Estimates for ideal, clean interfaces

formula  method  remark  ideal work of separation [J/m2]
P4/mmm TaRu(111) on F-43m GaP(111)A  estimated r²SCAN+rVV10  this method failed a lab check: work of separation  3.1
Im-3m Ta(110) on F-43m InP(110)  estimated r²SCAN+rVV10  this method failed a lab check: work of separation  2.9
cubic SrTl(100) deposited on tetragonal BaMoO4(101)  estimated r²SCAN+rVV10  this method failed a lab check: work of separation  0.9
L12 PaIr3(100) deposited on cubic CdSe(100)  estimated r²SCAN+rVV10  this method failed a lab check: work of separation  2.1
hexagonal ZrNi3(10-10) deposited on tetragonal AgGaS2(110)  estimated r²SCAN+rVV10  this method failed a lab check: work of separation  2.4
tetragonal BaTe2(100) deposited on rhombohedral RbSmSe2(0001)  estimated r²SCAN+rVV10  -  0.4
I4/mmm TiAl3(112) on P63/mmc Cr2AlC(0001)  estimated r²SCAN+rVV10  -  5
cubic ScPd3(110) deposited on cubic GaP(110)  estimated r²SCAN+rVV10  this method failed a lab check: work of separation  2.4
tetragonal Sn(100) deposited on orthorhombic IrSi(101)  estimated r²SCAN+rVV10  -  1.9
monoclinic TaTe2(20-1) deposited on hexagonal C(0001)  estimated r²SCAN+rVV10  -  0.3
I4/mmm Gd2BiO2(103) on I4/mmm MoSi2(001)  estimated r²SCAN+rVV10  -  1.6
I-42m NiSi3P4(100) on Pca21 ZrO2(100)  estimated r²SCAN+rVV10  -  1
tetragonal TiAl(101) deposited on monoclinic MgWO4(010)  estimated r²SCAN+rVV10  this method failed a lab check: work of separation  1.5
orthorhombic RuB2(100) deposited on rhombohedral AlF3(0001)  estimated r²SCAN+rVV10  this method failed a lab check: work of separation  1
orthorhombic K2SO4(001) deposited on orthorhombic perovskite NaMgF3(001)  estimated r²SCAN+rVV10  -  0.3
tetragonal VNi3(101) deposited on tetragonal Pt2Si(100)  estimated r²SCAN+rVV10  -  4.5
hexagonal Ti(0001) deposited on rhombohedral Al6Ge5(10-11)  estimated r²SCAN+rVV10  this method failed a lab check: work of separation  3.4
tetragonal Nb4N5(100) deposited on tetragonal NbAs(101)  estimated r²SCAN+rVV10  -  2
hexagonal PdTe(10-10) deposited on monoclinic Ti8Se3(20-1)  estimated r²SCAN+rVV10  -  3.1
P-3m1 PdTe2(0001) on P-3m1 Ni2In3(10-10)  estimated r²SCAN+rVV10  -  1.4
Imm2 Cu2SnTe3(101) on Pm-3m LuMg(100)  estimated r²SCAN+rVV10  -  2.6
B2 YbIn(100) deposited on hexagonal WC(10-10)  estimated r²SCAN+rVV10  -  3.1
cubic HfRu(111) deposited on hexagonal Pm(0001)  estimated r²SCAN+rVV10  -  3.5
tetragonal FePd(001) deposited on tetragonal CoPt(101)  estimated r²SCAN+rVV10  -  4.6
P6222 TaGe2(0001) on P4/mmm BaNb4O6(001)  estimated r²SCAN+rVV10  -  1.6
cubic Ir(110) deposited on orthorhombic NiGe(001)  estimated r²SCAN+rVV10  -  4
P63/mmc Be(0001) on F-43m AgI(111)B  estimated r²SCAN+rVV10  this method failed a lab check: work of separation  0.5
orthorhombic ZrGe2(010) deposited on cubic LaH2(110)  estimated r²SCAN+rVV10  -  2.1
D8m W5Si3(101) deposited on hexagonal WS2(0001)  estimated r²SCAN+rVV10  this method failed a lab check: work of separation  0.9
Pm-3m ScPt(110) on Im-3m Fe(110)  estimated r²SCAN+rVV10  -  3.6
cubic ZrN(100) deposited on tetragonal PdHg(101)  estimated r²SCAN+rVV10  -  2.1
face-centered cubic Pd(111) deposited on rhombohedral Fe2O3(01-12)  estimated r²SCAN+rVV10  this method failed a lab check: work of separation  1.8